Estimates, from a fitted model

Columns: ML-estimated band gap [eV]; ML-estimated high-frequency dielectric constant; ML-estimated highest zone-centre phonon frequency [THz]; ML-estimated modulus of compression [gigapascals]
Y1.95Lu0.05Hf2O7 [Pnma, No. 62] | 5.16, 4.06, 24.2, 174
Eu5Ga2O18Y6 | 2.95, 4.04, 19.0, 143
CrNa3ClO4 | 3.01, 2.86, 28.0, 31.9
LaSr2SbO6 | 4.04, 3.77, 21.0, 127
Zn0.9Ni0.1Se | 2.15, 6.6, 7.39, 60
Cs3Bi0.1Sb1.9Cl9 [P321, No. 150] | 2.87, 3.59, 9.21, 12.9
Cs3.84Rb0.16SnI6 | 2.93, 3.50, 3.43, 9.3
La5P2S9F3 | 2.74, 5.5, 15.5, 64
BaCdTe2 | 1.80, 7.5, 4.58, 31.5
YRb2F5 | 9.74, 1.95, 13.4, 30.2
Rh0.6432V0.0268Se2 | 0.67, 15.8, 8.38, 87
Sb0.9F0.1AsPbS4 | 1.82, 9.3, 12.0, 25.9
Zn2AgGaTe4 | 1.46, 8.0, 6.17, 44.7
TiCs6Br2O10 [C2/c] | 4.03, 2.90, 22.9, 25.1
TbLa3Se6 | 1.39, 8.3, 6.36, 68
B0.67Si0.25N0.75 | 4.56, 4.23, 40.4, 129
CoTeP | 0.34, 20.6, 12.2, 128
FeAgSiS4 | 1.70, 6.3, 16.4, 45.5
SNiSr4N4 | 0.89, 6.0, 29.1, 62
Cs2AgBiBr4.14I1.86 | 2.17, 5.0, 5.18, 21.6
V3Ca2Se5O18 | 2.56, 3.90, 27.7, 48.9
Y0.82Fe1.18O3 | 2.01, 4.78, 21.3, 164
Ba5.6Sr2.4CaB6N12 | 3.22, 4.13, 49.7, 69
Zn0.9Sr0.1Fe2O4 | 1.88, 4.89, 20.2, 172
Hf0.8Zr0.2Se2 | 1.04, 9.1, 7.23, 36.1
ordered TlTe0.5Se1.5 [Pnma, No. 62] | 1.11, 11.6, 6.30, 21.7
YLaS3 [Pna2_1, No. 33] | 2.33, 6.6, 9.95, 75
Ca2Ba2IrO6 | 0.98, 5.5, 19.4, 113
NbNCl8O | 2.54, 3.61, 35.8, 9.3
BaO2Se [P-42_1m, No. 113] | 3.16, 3.79, 20.4, 50.1
CuCr2CsSe4 | 0.81, 8.6, 8.36, 49.6
Ti0.88AgSn1.12S4 | 0.85, 11.0, 11.2, 55